zinc tin mercury sulfide (ZnSn3Hg3S8) (C2/m) / ML-r2SCAN+rVV10 / shear modulus G: 17.1 GPa
magnesium tin telluride (MgSnTe2) (P63mc) / ML-r2SCAN and r2SCAN+rVV10 / high-frequency relative permittivity: 11.3
ordered GaSb0.25As0.75 (P-43m), interstitial gallium (Ga_i) diffusion, ion charge: 3, path: the easiest / ML-HSE06 on a learned potential's paths / migration energy barrier: 0.70 eV
potassium magnesium scandium selenide (KMgScSe3) (C2/c), (010) surface plane / ML-DFT (r2SCAN) / surface energy per unit area: 0.36 J/m²